Estimates for ideal, clean interfaces

Crystal  Method  Remark  Ideal work of separation [J m-2]
PtTe (0001) on a ZnSe (110) substrate  estimated r²SCAN+rVV10  this method failed a lab check: work of separation  0.31